A fitted model's guesses (not simulated directly).

We ran ML-GW (G0W0@r2SCAN) on Li2SiSeS2 in Cmc21 and found that its predicted band gap is 4.9 eV.

We ran ML-HSE06 hybrid DFT on a rhombohedral Sr₁₀As₆SeS₆(011̄8) slab in R3̄m, No. 166 (from the bulk band edges) and found that its ionization energy is 3.8 eV.

When cubic Zn₃Ga₈ in Pm3̄m, No. 221 is calculated with ML-r2SCAN meta-GGA, the phonon-limited resistivity at 300 K is 12 μΩ cm.

We ran ML-r2SCAN meta-GGA on monoclinic K₃MgTl₃SiC₁₂N₁₄ in C2/m, No. 12 and found that its bulk modulus is 20 GPa.

We ran ML-r2SCAN and HSE06 on trigonal Li₂TeF₆ in P3̄1m, No. 162 and found that its static permittivity is 14.

When rhombohedral LiNbO₂ in R3m, No. 160 is calculated with ML-HSE06 hybrid DFT, the predicted band gap is 2.5 eV.

When a tetragonal CuMg₂GaSe₄(001) slab in I4̄2m, No. 121 (from the bulk band edges) is calculated with ML-r2SCAN meta-GGA, the ionization energy is 6.2 eV.

We ran an ML model of a calculation of effective masses (r2SCAN on HSE06's structure, without spin-orbit coupling) on orthorhombic Mg₂LaAsN₄ in Pmn2₁, No. 31 and found that its mean hole mass is 1.7 mₑ.